Crystal; Symmetry; Method; Plasma frequency ω_p [eV]
Fe3Al2Si4; Cmcm; ML-r2SCAN; 3.19